Estimated by a model fitted to DFT

{"compound": "Pm-3m FeNi3(111) on I4/mcm Ta2B(001)", "method": "ML-r2SCAN+rVV10", "work of separation [J m⁻²]": 5}
{"compound": "I4/mcm Mo5Si3(110) on P-62m Pt2Ge(10-10)", "method": "ML-r2SCAN+rVV10", "work of separation [J m⁻²]": 4}
{"compound": "Pm-3m TiTc(100)/Fd-3m Gd2Ti2O7(100) stack", "method": "ML-r2SCAN+rVV10", "remark": "this method failed a lab check: work of separation", "work of separation [J m⁻²]": 1.8}
{"compound": "Hf(0001) bonded to polar orthorhombic hafnia-structured ZrO2(100)", "method": "ML-r2SCAN+rVV10", "remark": "this method failed a lab check: a work of adhesion's change between two substrates", "work of separation [J m⁻²]": 2.7}
{"compound": "Fm-3m SrF2(110)/R-3m CuAlO2(01-12) stack", "method": "ML-r2SCAN+rVV10", "work of separation [J m⁻²]": 1}
{"compound": "Fm-3m TiN(100)/P4/mbm Mo3B2(100) stack", "method": "ML-r2SCAN+rVV10", "work of separation [J m⁻²]": 3.6}
{"compound": "I4/mcm Hf2Ge(211) on Pnnm Zr2Se(010)", "method": "ML-r2SCAN+rVV10", "work of separation [J m⁻²]": 3.1}
{"compound": "Fm-3m Co2FeGa(111)/Fm-3m Cs2GeF6(111) stack", "method": "ML-r2SCAN+rVV10", "remark": "this method failed a lab check: work of separation", "work of separation [J m⁻²]": 0.3}
{"compound": "I41md TaP(001)/P63/mmc SrAgP(10-10) stack", "method": "ML-r2SCAN+rVV10", "remark": "this method failed a lab check: work of separation", "work of separation [J m⁻²]": 2.3}
{"compound": "C2/m CoGe(110)/P63/mmc Ho(0001) stack", "method": "ML-r2SCAN+rVV10", "work of separation [J m⁻²]": 3.6}
{"compound": "P63/mmc PtSn(10-10)/Fm-3m Co2FeAl(100) stack", "method": "ML-r2SCAN+rVV10", "work of separation [J m⁻²]": 2.9}
{"compound": "Pnma PdSi(101)/Pm-3m CuAu3(110) stack", "method": "ML-r2SCAN+rVV10", "work of separation [J m⁻²]": 2.4}
{"compound": "Pm-3n Nb3Pt(110)/Pm-3m ThRh3(111) stack", "method": "ML-r2SCAN+rVV10", "work of separation [J m⁻²]": 4.4}
{"compound": "Sb(0001) bonded to BaWO4(101)", "method": "ML-r2SCAN+rVV10", "remark": "this method failed a lab check: a work of adhesion's change between two substrates", "work of separation [J m⁻²]": 0.2}
{"compound": "Cmcm HfGe2(001)/Cmcm ZrSi2(010) stack", "method": "ML-r2SCAN+rVV10", "work of separation [J m⁻²]": 2.6}
{"compound": "Al(001) bonded to AlN(10−10)", "method": "ML-r2SCAN+rVV10", "remark": "this method failed its lab check", "work of separation [J m⁻²]": 2.1}
{"compound": "K(110) on AlF3(11−20) (rhombohedral trifluoride structure)", "method": "ML-r2SCAN+rVV10", "remark": "this method failed a lab check: a work of adhesion's change between two substrates", "work of separation [J m⁻²]": 0.6}
{"compound": "P63/mmc Ti2InN(0001) on P-421c Pd4Se(001)", "method": "ML-r2SCAN+rVV10", "work of separation [J m⁻²]": 5.1}
{"compound": "Fm-3m Cu(111)/P-3m1 CaMg2N2(10-11) stack", "method": "ML-r2SCAN+rVV10", "remark": "this method failed a lab check: work of separation", "work of separation [J m⁻²]": 1.3}
{"compound": "P213 PtAl(110)/Pm-3n W(110) stack", "method": "ML-r2SCAN+rVV10", "work of separation [J m⁻²]": 5}
{"compound": "P63/mmc Cr2AlC(0001) on Pm-3n Mo3Si(100)", "method": "ML-r2SCAN+rVV10", "work of separation [J m⁻²]": 5.1}
{"compound": "Fddd TiGe2(010) on Fm-3m La(111)", "method": "ML-r2SCAN+rVV10", "work of separation [J m⁻²]": 2.5}
{"compound": "Fm-3m DyH2(111)/P63/mmc MnTe(0001) stack", "method": "ML-r2SCAN+rVV10", "remark": "this method failed a lab check: work of separation", "work of separation [J m⁻²]": 0.9}
{"compound": "Pm-3m NbO(100)/Pm-3m ZrRu(110) stack", "method": "ML-r2SCAN+rVV10", "work of separation [J m⁻²]": 3.8}